These notes report only estimates from a machine-learned model of what the named methods would give, not calculations or measurements. Some random noise has been added.

Method: surrogate HSE06 hybrid DFT; property: pairing energy (neutral pair from neutral constituents, positive if bound); structure: F_O-Mo_i in wurtzite beryllium oxide; value: -0.26 eV.
If surrogate HSE06 hybrid DFT is used for the Mo–vacancy complex (Mo_Al–V_Al) in rhombohedral LAO, the resulting pairing energy (neutral pair from neutral constituents, positive if bound) is 2.3 eV.
When the Ca(Zn)–Te(O) center in ZnGaInO4 (P2/m, monoclinic, ordered alloy) is treated with surrogate HSE06 hybrid DFT, the binding energy (> 0 is attractive) for neutral pair from neutral constituents is about -0.38 eV.
For a complex of a P atom occupying a S lattice site and an interstitial Fe atom (P(S)–Fe(i)) in 2H-WS2 (P6_3/mmc), we find the surrogate HSE06 hybrid DFT binding energy E_b (neutral pair from neutral constituents, energy cost of separating the pair) to be 1.7 eV.
Method: surrogate HSE06 hybrid DFT; property: binding energy (positive if they attract) (between neutral defects); structure: a complex of an interstitial fluorine atom and an yttrium atom occupying a germanium lattice site in α-quartz GeO2; value: about 1.1 eV.
The binding energy of the complex (neutral pair from neutral constituents, > 0 is attractive) for a C_{i}-N_{i} pair in cubic CaF2, according to surrogate HSE06 hybrid DFT, is 5.90 eV.
Surrogate HSE06 hybrid DFT binding energy (neutral pair relative to its separate neutral parts, positive if bound) for ML WSe₂ with substitutional Zr on the W site sitting right next to a single Se vacancy: about 1.0 eV.
The short answer is that the surrogate HSE06 hybrid DFT binding energy of the complex (energy cost of separating the pair) for neutral pair from neutral constituents for the Ge vacancy adjacent to interstitial O (V(Ge)–O(i)) in quartz-type GeO2 is 3.9 eV.
For rhenium at the hafnium position next to interstitial aluminum in hafnon (hafnium(IV) silicate), the E_b (isolated defects minus complex) for neutral pair from neutral constituents expected from surrogate HSE06 hybrid DFT is about 5.9 eV.
Using surrogate HSE06 hybrid DFT, we find that the pair binding energy for neutral pair from neutral constituents (positive if bound) for a defect pair of a molybdenum substitutional on aluminum and a silver interstitial in θ-Al2O3 is about 0.5 eV.
